Machine-learning estimates for possibly hypothetical materials:

ML-r2SCAN gives tetragonal Sr2YAg4 [I4/mmm, #139] an elastic constant (C11) of 64 GPa. ML-r2SCAN gives MoPd6In [P4/mmm] an elastic constant (C11) of 263 GPa. ML-r2SCAN+rVV10 predicts that orthorhombic BaCaZnN2 [Cmc21, #36] has an elastic constant (C11) of 152 GPa. ML-r2SCAN+rVV10 predicts that orthorhombic BaMgZnTe3 [Cmcm, #63] has an elastic constant (C11) of 73 GPa. ML-r2SCAN gives tetragonal Pd2Pt5Ga [I4/mmm, #139] an elastic constant (C11) of 291 GPa. ML-r2SCAN gives La7Mg3Sc3Sn [P-3m1] an elastic constant (C11) of 70 GPa. ML-r2SCAN predicts that Nb6Ni16Si7 G phase has an elastic constant (C11) of 389 GPa. ML-r2SCAN predicts that Ga3Mo [P2/m] has an elastic constant (C11) of 210 GPa. ML-r2SCAN gives tetragonal Sc5InSi2 [I4/mcm, #140] an elastic constant (C11) of 165 GPa. ML-r2SCAN gives orthorhombic Mg2VP3 [Cmc21, #36] an elastic constant (C11) of 109 GPa. ML-r2SCAN+rVV10 gives rhombohedral Y8SiTe4S3 [R-3m, #166] an elastic constant (C11) of 136 GPa. ML-r2SCAN+rVV10 and r2SCAN predicts that orthorhombic K6ZnS4 [Pmm2, #25] has an elastic constant (C11) of 46 GPa. ML-r2SCAN gives orthorhombic ScNb2B6 [Fmmm, #69] an elastic constant (C11) of 586 GPa. ML-r2SCAN predicts that NbRh2Os2 [Immm] has an elastic constant (C11) of 513 GPa. ML-r2SCAN+rVV10 predicts that tetragonal Na2LaHf5AlSe12 [I4mm, #107] has an elastic constant (C11) of 118 GPa. ML-r2SCAN predicts that cubic Zr6Zn6C [Fd-3m, #227] has an elastic constant (C11) of 208 GPa. ML-r2SCAN+U gives orthorhombic GaRh2TeO8 [Cmmm, #65] an elastic constant (C11) of 458 GPa. ML-r2SCAN gives monoclinic Sb6C2Se3S [C2/m, #12] an elastic constant (C11) of 90 GPa. ML-r2SCAN gives cubic LaTl [Pm-3m, #221] an elastic constant (C11) of 63 GPa. ML-r2SCAN predicts that hexagonal Ba2Pt2Al [P6/mmm, #191] has an elastic constant (C11) of 86 GPa. ML-r2SCAN+rVV10 predicts that rhombohedral SrSn2P2 [R-3m, #166] has an elastic constant (C11) of 115 GPa. ML-r2SCAN+rVV10 predicts that cubic Na3AuO [Pm-3m, #221] has an elastic constant (C11) of 69 GPa. ML-r2SCAN gives tetragonal LaY2H6 [P4/mmm, #123] an elastic constant (C11) of 130 GPa. ML-r2SCAN gives tetragonal Y2Ir4CuGe3 [P-4m2, #115] an elastic constant (C11) of 218 GPa.